# Neural-network predictions for possibly hypothetical materials (not first-principles results)

| formula | functional | remark | Young's modulus [GPa] |
|---|---|---|---|
| Fe0.49Co0.35Nb0.16 glass | ML-DFT (r2SCAN) | a learned potential made the glass; the modulus is about 15% above a fully relaxed glass's | 152 |
| amorphous Zr0.48Si0.32Ge0.2O2 | ML-r2SCAN+rVV10 | a learned potential made the glass | 89 |
| amorphous SiTiOxNy (Si:Ti = 94:6, O:N = 19:81) | ML-r2SCAN+rVV10 | a learned potential made the glass | 219 |
| amorphous La0.39Nb0.39Hf0.22O2 | ML-r2SCAN+rVV10 | a learned potential made the glass | 88 |